Properties predicted by machine learning:

Task: estimate the ML-HSE06 on a learned potential's paths result for Al interstitial migration in monoclinic ordered Ga₀.₂₅Al₀.₇₅N [Cm] (ion charge: 3, path: the easiest).
Answer: migration barrier 1.15 eV

Task: estimate the ML-r2SCAN+rVV10 on a learned potential's paths result for Ag interstitial migration in orthorhombic AgHgSI [Pmma] (ion charge: 1, path: the easiest).
Answer: migration barrier 0.10 eV

Q: What does ML-r2SCAN on a learned potential's paths give for Va_Pd migration in hexagonal TaPd₂ [P6₃/mmc] (path: the easiest)?
A: The migration barrier is 0.88 eV.

Task: estimate the ML-r2SCAN on a learned potential's paths result for Pt migration by the interstitial mechanism in PtTe [P63/mmc] (path: the easiest).
Answer: migration barrier 0.76 eV